# Predictions of a model fitted to DFT for possibly hypothetical materials

compound  space group  system  functional  remark  result
Dy2CoSi2  C2/m  (100) surface  ML-RPBE  -  energy of hydrogen adsorption with the revised Perdew–Burke–Ernzerhof (RPBE) functional -0.62 eV
β-Al0.75Ga1.25O3/β-AlIn0.5Ga0.5O3 on β-Ga2O3(−201)  -  -  an ML model of a dielectric-dependent hybrid + spin-orbit coupling  this method failed a lab check  valence band offset ΔEv (positive if lower in the second layer) -0.35 eV
Ag2HgSiSe4  Pmn21  (110) surface, from the bulk band edges  ML-r²SCAN  -  ionisation energy 5.30 eV
La3 O24 Y13  #1  -  ML-r²SCAN  -  low-frequency dielectric constant 14.0
Ge4 O7  #1  -  ML-r2SCAN+U  without LO-TO splitting  highest optical phonon frequency at Γ 912 cm⁻¹
As1 Mg1 N1 Sn1  #9  -  ML-HSE06  -  clamped-ion dielectric permittivity ε(∞) 7.92
cubic CaS(100)/orthorhombic ThSe₂(001) stack  -  -  ML-r2SCAN+rVV10 with HSE06 band edges  -  valence band offset ΔEv (positive if lower in the substrate) -1.26 eV
Ba1 Ca1 O6 Sn2  #31  neutral vacancy on the Ba sublattice (V(Ba)), Ba-rich  ML-r²SCAN  -  ΔEf 9.97 eV